Estimated by a model fitted to DFT

When the Bi(Si)–Be(i) complex in Si is calculated with ML-estimated DFT-HSE06, the binding energy of the complex for neutral defects (isolated defects minus complex) is 0.46 eV.
We ran surrogate DFT-HSE06 on the Cl(i)–Li(i) complex in ceria (CeO2) [Fm-3m, no. 225] (remark: shallow levels aren't counted) and found that its ε(1+/0) − E_v is 2.61 eV.
When the V(Si)–Co(i) complex in 4H-SiC is calculated with estimated DFT-HSE06, the binding energy of the complex for V(Si)²⁻ + Co(i)⁰ ⇌ (V(Si)–Co(i))²⁻ (isolated defects minus complex) is 4.03 eV.
When the Ca(Ga)–V(Ga) complex in beta-Ga2O3 is calculated with ML-predicted DFT-HSE06, the binding energy of the complex for Ca(Ga)¹⁻ + V(Ga)¹⁺ ⇌ (Ca(Ga)–V(Ga))⁰ (isolated defects minus complex) is 0.91 eV.
We ran ML-predicted DFT-HSE06 on Y on Ga's site next to interstitial C in zinc-blende GaAs [F-43m] (remark: shallow levels aren't counted) and found that its ε(2+/1+) − E_v is 0.04 eV.
When C on O's site next to interstitial O in monoclinic ZrO2 [P21/c] is calculated with surrogate DFT-HSE06 (remark: shallow levels aren't counted), the ε(2+/0) − E_v is 3.42 eV.
We ran ML-DFT-HSE06 on the Na(Zr)–Li(i) complex in zircon (ZrSiO4) and found that its binding energy of the complex for neutral defects (isolated defects minus complex) is 6.4 eV.
When the Ga(Be)–Hf(Be) complex in wurtzite BeO is calculated with surrogate DFT-HSE06, the binding energy of the complex for Ga(Be)¹⁻ + Hf(Be)⁰ ⇌ (Ga(Be)–Hf(Be))¹⁻ (isolated defects minus complex) is 1.74 eV.
When the Sr(Al)–Cr(i) complex in aluminum arsenide AlAs is calculated with estimated DFT-HSE06 (remark: shallow levels aren't counted), the ε(0/1-) − E_v is 1.84 eV.
We ran surrogate DFT-HSE06 on Al on Si's site next to B on Ge's site in zinc-blende SiGe [F-43m] (an ordered alloy) and found that its binding energy of the complex for Al(Si)¹⁻ + B(Ge)¹⁻ ⇌ (Al(Si)–B(Ge))²⁻ (isolated defects minus complex) is -0.31 eV.
We ran estimated DFT-HSE06 on Se on O's site next to Ti on Al's site in α-Al2O3 [R-3c] and found that its binding energy of the complex for neutral defects (isolated defects minus complex) is 0.28 eV.
We ran ML-predicted DFT-HSE06 on Ti incorporated on the W sublattice complexed with the vanadium interstitial in 2H-WSe2 [P63/mmc, no. 194] and found that its binding energy of the complex for Ti(W)²⁻ + vanadium(i)²⁺ ⇌ (Ti(W)–vanadium(i))⁰ (isolated defects minus complex) is 1.8 eV.
We ran ML-estimated DFT-HSE06 on the Mn(Hf)–V(O) complex in hafnium zirconium oxide HfZrO4 [Pc, no. 7] (ordered mixed crystal) (remark: shallow levels aren't counted) and found that its ε(1+/0) − E_v is 2.4 eV.
We ran surrogate DFT-HSE06 on the C(O)–Nb(Sn) complex in rutile SnO2 [P42/mnm, no. 136] and found that its binding energy of the complex for neutral defects (isolated defects minus complex) is 1.38 eV.
We ran ML-predicted DFT-HSE06 on B on Si's site next to Cd on Si's site in Si2N2O [Cmc21] and found that its binding energy of the complex for B(Si)¹⁻ + Cd(Si)¹⁻ ⇌ (B(Si)–Cd(Si))²⁻ (isolated defects minus complex) is 0.05 eV.
When the Co(i)–F(i) complex in monoclinic HfO2 is calculated with ML-estimated DFT-HSE06 (remark: shallow levels aren't counted), the E_c − ε(2+/1+) is 4.04 eV.